A fitted model's guesses for real and hypothetical materials (not calculations)

compound, space group, case, method, VBM depth below vacuum [eV]
Sr2MgSi2O7 (100), P-42_1m, from the bulk band edges, ML-HSE06 hybrid DFT, 8.18
InGaSb2 (120), Pmc2_1, from the bulk band edges, ML-HSE06 hybrid DFT, 4.67